Machine-learning estimates, not calculations

CuAu-I ordered InGaAs2 in P-4m2, I on As's site next to K on Ga's site, an ordered alloy; surrogate hybrid DFT (HSE06); complex binding energy for E_F at the CBM (energy released on pairing): 1.38 eV
C-type scandium oxide, pair made of interstitial vanadium and interstitial F; surrogate hybrid DFT (HSE06); complex binding energy for neutral defects (energy released on pairing): 3.98 eV
3C-gallium phosphide, Re_Ga–N_P pair; ML-estimated hybrid DFT (HSE06); complex binding energy for E_F at the CBM (energy released on pairing): 0.39 eV
α-quartz SiO2 in P3221, Hf on Si's site next to Li on Si's site; surrogate hybrid DFT (HSE06); complex binding energy for Hf_Si⁰ + Li_Si⁰ → (Hf_Si–Li_Si)⁰ (energy released on pairing): 1.72 eV